Output of a DFT surrogate for known or invented materials (not calculations):

ML-r2SCAN predicts that Au₂PSr₈ in #2 has a reflectivity for light of wavelength 450 nm of 39.0 %.